Machine-learning estimates, not calculations

| formula | space group | system | method | remark | result |
|---|---|---|---|---|---|
| rutile GeO2 | - | Cl on O's site next to Ni on Ge's site | ML-predicted HSE06 | shallow levels aren't counted | transition level above valence band (+1/0) 0.83 eV |
| α-Al2O3 | - | single Ca atom replacing Al next to one Li atom in place of a host Al atom | ML-estimated HSE06 | shallow levels aren't counted | 0/-1 thermodynamic level (from VBM) 1.41 eV |
| wurtzite AlN | P63mc | nearest-neighbour pair of Si on the Al sublattice and one P atom in place of a host Al atom | ML-estimated HSE06 | shallow levels aren't counted | transition level above valence band (+3/+1) 3.18 eV |
| diamond cubic Si | Fd-3m | Au on Si's site next to Pd on Si's site | surrogate HSE06 | shallow levels aren't counted | thermodynamic 0/-1 level above the valence band 0.6 eV |
| bixbyite In2O3 | - | Na replacing an In atom paired with Zn in place of one In atom | ML-estimated HSE06 | shallow levels aren't counted | transition level above valence band (0/-1) 1.05 eV |
| rhombohedral perovskite LaAlO3 | - | one Cd atom in place of a host La atom directly beside Ni on the La sublattice | ML-HSE06 | shallow levels aren't counted | +1/0 level relative to the VBM 0.64 eV |
| HfZrO4 | Pc | Be occupying one Hf site and substitutional In on the Zr site side by side, an ordered alloy | estimated HSE06 | shallow levels aren't counted | transition level above valence band (+1/0) 0.84 eV |
| bixbyite Y2O3 | - | P substituting for O beside substitutional Ag on the Y sublattice | ML-predicted HSE06 | shallow levels aren't counted | +6/+5 level, VBM-referenced 0.31 eV |
| monoclinic HfO2 | P21/c | Be on Hf's site next to Mg on Hf's site | surrogate HSE06 | shallow levels aren't counted | transition level above valence band (-2/-4) 2.2 eV |
| β-Ga2O3 | - | N interstitial and one W atom in place of a host Ga atom on neighbouring sites | estimated HSE06 | shallow levels aren't counted | thermodynamic +3/+2 level above the valence band 0.71 eV |
| zinc-blende CdTe | F-43m | Ga at a site normally held by Cd in the first coordination shell of the C-on-Te substitution | ML-HSE06 | shallow levels aren't counted | location of ε(+1/-1) above the valence band edge 0.17 eV |
| zinc-blende InP | F-43m | Ga on P's site next to Sn on In's site | estimated HSE06 | shallow levels aren't counted | transition level above valence band (+2/+1) 0.14 eV |
| bulk hexagonal BN | - | 1NN complex of a vacancy on the N sublattice with substitutional Sr on the B site | ML-HSE06 | shallow levels aren't counted | thermodynamic charge transition level (-1/-2) from the valence band 5.35 eV |
| zinc-blende BAs | - | Ag replacing a B atom paired with Sb replacing a B atom | surrogate HSE06 | shallow levels aren't counted | +1/0 ionization level above the VBM 0.62 eV |
| crystalline InGaZnO4, with Ga and Zn ordered in rows | - | single W atom replacing Ga as a nearest neighbour of the P_Ga substitutional defect | estimated HSE06 | shallow levels aren't counted | (+3/+2) level measured from the valence band maximum 2.5 eV |
| wurtzite ZnO | - | first-neighbour pair formed by Mg substituting for Zn and a single I atom replacing O | ML-estimated HSE06 | shallow levels aren't counted | (+2/+1) level measured from the valence band maximum 0.11 eV |
| C | Fd-3m | complex of gallium in place of one carbon atom and a germanium atom occupying a carbon site | surrogate HSE06 | shallow levels aren't counted | location of ε(0/-1) above the valence band edge 2.81 eV |
| zinc-blende AlAs | - | complex of Sn substituting for Al and a Te_As substitution | estimated HSE06 | shallow levels aren't counted | energy of the +2/0 transition above the valence band top 1.82 eV |
| wurtzite GaN | - | N vacancy beside substitutional Sb on the Ga sublattice | ML-predicted HSE06 | shallow levels aren't counted | energy of the +3/+2 transition above the valence band top 1.58 eV |
| tetragonal SrTiO3 | - | Be_Sr-I_O pair | ML-predicted HSE06 | shallow levels aren't counted | +5/+3 level relative to the VBM 0.46 eV |
| zinc-blende GaSb | F-43m | extra Cl atom between lattice sites next to the F_Sb substitutional defect | surrogate HSE06 | shallow levels aren't counted | +1/-1 charge-state transition energy above the VBM 0.49 eV |
| 3C-SiC | - | O_C-Cr_i complex | ML-estimated HSE06 | shallow levels aren't counted | +1/0 level relative to the VBM 1.98 eV |
| monoclinic ZrO2 | P21/c | C_Zr-O_i complex | estimated HSE06 | shallow levels aren't counted | transition level for -4/-6 relative to the VBM 5.19 eV |
| α-quartz SiO2 | - | empty O lattice site adjacent to the Cd_Si substitutional defect | ML-HSE06 | shallow levels aren't counted | position of the +1/0 level above the VBM 1.74 eV |